According to an ML model of the study of adsorption in HSE06 (starting from r²SCAN's structures), a (0001)-oriented YSb₄Te₇ surface (No. 164) has an adsorption energy of H by HSE06 of 0.67 eV.